Estimates, from a fitted model

For each compound: ML-estimated elastic constant C44 [GPa]; ML-estimated formation energy [eV/atom]; ML-estimated Young's modulus [GPa]
HfNi2N2C is 63, -0.51, 242
Rb2SeBr6 is 9.4, -1.03, 19.9
NbTiFe is 59, -0.20, 181
Rb2GeBr6 is 8.4, -1.34, 16.7
LuRhIn5 is 39.8, -0.48, 107
ZnClPd2 (space group #225) is 30.9, -0.69, 59
TbMn2Ge3 is 58, -0.49, 147
Cs2Na0.57Ag0.43BiCl6 is 8.9, -1.65, 24.2
Rb3NaCr2O8 is 13.9, -2.07, 38.3
Mn2.43Fe0.47Ba0.012Ca0.108Al1.98Ge3O12 is 87, -2.40, 206
BaRbF3 is 14.0, -3.64, 44.8
Er0.1Zr0.9Hf0.56 is 40.1, -0.06, 107
SiZn2 is 53, -0.06, 125
AlZn3 is 32.1, -0.06, 97
BaMgS2 (space group #225) is 26.2, -2.05, 72
Y0.43W0.57 is 48.2, 0.06, 129